* Na$_3$Mg$_5$Tl$_2$F$_{15}$ (I$\bar{4}$m2, tetragonal), O$_{i}$: an ML model of the study of a defect (r2SCAN, against HSE06's band edges) (remark: further charges may be stable) E$_f$(defect) at E$_F$ = (E$_V$ + E$_C$)/2 for the most favorable chemical potentials 2.57 eV
* Zr$_3$GeO$_8$ (I$\bar{4}$2m, tetragonal), Ge$_{i}$, optimal growth conditions for forming the defect: ML-r2SCAN with HSE06 band edges (remark: further charges may be stable) formation energy for E$_F$ in the middle of the band gap 4.80 eV
* TlTcF5 (Cmce), V on Tc's site, in the growth that favours it most: ML-r2SCAN with HSE06 band edges (remark: further charges may be stable) formation energy for E$_F$ in the middle of the band gap 0.54 eV
* ThOSe (P4/nmm, tetragonal), F$_{Se}$, optimal growth conditions for forming the defect: ML-r2SCAN with HSE06 band edges (remark: further charges may be stable) formation energy for E$_F$ in the middle of the band gap -0.64 eV
* CdInPS (R3m), Bi on Cd's site: an ML model of the study of a defect (r2SCAN+rVV10, against HSE06's band edges, with one trapped carrier's self-interaction removed) (remark: further charges may be stable) E$_f$(defect) at E$_F$ = (E$_V$ + E$_C$)/2 for the most favorable chemical potentials 0.84 eV
* FrNa$_2$Cu$_3$P$_2$ (R$\bar{3}$m, rhombohedral), V$_{Fr}$: an ML model of the study of a defect (r2SCAN+rVV10, against HSE06's band edges) (remark: further charges may be stable) E$_f$(defect) at E$_F$ = (E$_V$ + E$_C$)/2 for the most favorable chemical potentials 0.57 eV
* FeBi$_2$O$_4$I (P4/mmm, tetragonal), V$_{Fe}$, optimal growth conditions for forming the defect: ML-r2SCAN with HSE06 band edges (remark: further charges may be stable) formation energy for E$_F$ in the middle of the band gap 2.69 eV
* AgHg$_2$AlS$_4$ (I$\bar{4}$2m, tetragonal), Cl$_{i}$, optimal growth conditions for forming the defect: ML-r2SCAN with HSE06 band edges (remark: further charges may be stable) formation energy for E$_F$ in the middle of the band gap 1.63 eV
* Mg$_3$HgTe$_4$ (P$\bar{4}$3m, cubic), Na$_{Hg}$: an ML model of the study of a defect (r2SCAN+rVV10, against HSE06's band edges, with one trapped carrier's self-interaction removed) (remark: further charges may be stable) E$_f$(defect) at E$_F$ = (E$_V$ + E$_C$)/2 for the most favorable chemical potentials 0.67 eV
* MgTe (P63/mmc), Li on Mg's site, in the growth that favours it most: ML-r2SCAN+rVV10 with HSE06 band edges (remark: further charges may be stable) formation energy for E$_F$ in the middle of the band gap 0.03 eV
* Na$_3$Ni$_2$OsO$_6$ (C2/m, monoclinic), Ni$_{Na}$, optimal growth conditions for forming the defect: ML-r2SCAN with HSE06 band edges (remark: further charges may be stable) formation energy for E$_F$ in the middle of the band gap 0.73 eV
* BaY2O4 (Pnma), Pd on Y's site, in the growth that favours it most: ML-r2SCAN with HSE06 band edges (remark: further charges may be stable) formation energy for E$_F$ in the middle of the band gap 1.48 eV
* AlSiPbO$_4$ (P$\bar{3}$1m, trigonal), V$_{Al}$, optimal growth conditions for forming the defect: ML-r2SCAN with HSE06 band edges (remark: further charges may be stable) formation energy for E$_F$ in the middle of the band gap 4.22 eV
* ZnBe$_2$TeS$_2$ (Cmc2$_1$, orthorhombic), Cl$_{S}$: an ML model of the study of a defect (r2SCAN, against HSE06's band edges, with one trapped carrier's self-interaction removed) (remark: further charges may be stable) E$_f$(defect) at E$_F$ = (E$_V$ + E$_C$)/2 for the most favorable chemical potentials 0.85 eV
* BaAl(BO$_3$)F$_2$ (P$\bar{6}$2c, hexagonal), Eu$_{Ba}$, optimal growth conditions for forming the defect: ML-r2SCAN with HSE06 band edges (remark: further charges may be stable) formation energy for E$_F$ in the middle of the band gap 0.55 eV
* La$_2$W$_2$O$_9$ (P$\bar{1}$, triclinic), C$_{O}$, optimal growth conditions for forming the defect: ML-r2SCAN with HSE06 band edges (remark: further charges may be stable) formation energy for E$_F$ in the middle of the band gap 2.18 eV
* LaAs$_2$ (P2$_1$/c, monoclinic), Si$_{As}$, optimal growth conditions for forming the defect: ML-r2SCAN+rVV10 with HSE06 band edges (remark: further charges may be stable) formation energy for E$_F$ in the middle of the band gap 1.36 eV
* InSe (R3m), Bi on Se's site, in the growth that favours it most: ML-r2SCAN+rVV10 with HSE06 band edges (remark: further charges may be stable) formation energy for E$_F$ in the middle of the band gap 0.98 eV
* CaSc$_2$TiO$_6$ (R3, rhombohedral), Sc$_{i}$, optimal growth conditions for forming the defect: ML-r2SCAN with HSE06 band edges (remark: further charges may be stable) formation energy for E$_F$ in the middle of the band gap -1.27 eV
* Ca$_2$BiAlO$_6$ (P2$_1$/c, monoclinic), Al$_{i}$, optimal growth conditions for forming the defect: ML-r2SCAN with HSE06 band edges (remark: further charges may be stable) formation energy for E$_F$ in the middle of the band gap 3.26 eV
* Cd$_5$Se$_4$S (P3m1, trigonal), Sb$_{Se}$: an ML model of the study of a defect (r2SCAN+rVV10, against HSE06's band edges) (remark: further charges may be stable) E$_f$(defect) at E$_F$ = (E$_V$ + E$_C$)/2 for the most favorable chemical potentials 1.27 eV
* Cu2P7 (C2/m), Fe on P's site: an ML model of the study of a defect (r2SCAN, against HSE06's band edges) (remark: further charges may be stable) E$_f$(defect) at E$_F$ = (E$_V$ + E$_C$)/2 for the most favorable chemical potentials 2.34 eV
* CaCuAs (P6$_3$/mmc, hexagonal), S$_{i}$, optimal growth conditions for forming the defect: ML-r2SCAN with HSE06 band edges (remark: further charges may be stable) formation energy for E$_F$ in the middle of the band gap 2.15 eV
* C$_{15}$H$_{22}$O$_3$ (P1, triclinic), V$_{O}$, optimal growth conditions for forming the defect: ML-r2SCAN with HSE06 band edges (remark: further charges may be stable) formation energy for E$_F$ in the middle of the band gap 1.04 eV
* Ca$_3$WO$_6$ (R$\bar{3}$, rhombohedral), Sb$_{W}$, optimal growth conditions for forming the defect: ML-r2SCAN with HSE06 band edges (remark: further charges may be stable) formation energy for E$_F$ in the middle of the band gap -0.04 eV
* Sc$_3$BiO$_6$ (R$\bar{3}$, rhombohedral), F$_{i}$: an ML model of the study of a defect (r2SCAN, against HSE06's band edges) (remark: further charges may be stable) E$_f$(defect) at E$_F$ = (E$_V$ + E$_C$)/2 for the most favorable chemical potentials -0.46 eV
* Ca$_2$SrWO$_6$ (P4$_2$/mnm, tetragonal), H$_{i}$, optimal growth conditions for forming the defect: ML-r2SCAN with HSE06 band edges (remark: further charges may be stable) formation energy for E$_F$ in the middle of the band gap 0.10 eV
* zinc-blende BN, N$_{B}$, optimal growth conditions for forming the defect: ML-r2SCAN with HSE06 band edges (remark: further charges may be stable) formation energy for E$_F$ in the middle of the band gap 7.97 eV
* LaAl$_7$N$_8$ (Cm, monoclinic), Nd$_{La}$, optimal growth conditions for forming the defect: ML-r2SCAN with HSE06 band edges (remark: further charges may be stable) formation energy for E$_F$ in the middle of the band gap 0.17 eV
* Bi$_3$(SeO$_6$)(BO$_3$) (P6$_3$, hexagonal), O$_{i}$, optimal growth conditions for forming the defect: ML-r2SCAN with HSE06 band edges (remark: further charges may be stable) formation energy for E$_F$ in the middle of the band gap 1.75 eV
* KInAl$_2$Te$_4$ (I422, tetragonal), K$_{Te}$, optimal growth conditions for forming the defect: ML-r2SCAN+rVV10 with HSE06 band edges (remark: further charges may be stable) formation energy for E$_F$ in the middle of the band gap 2.31 eV
* LaAlO$_3$ (R$\bar{3}$c, rhombohedral), Si$_{Al}$, optimal growth conditions for forming the defect: ML-r2SCAN with HSE06 band edges (remark: further charges may be stable) formation energy for E$_F$ in the middle of the band gap -0.28 eV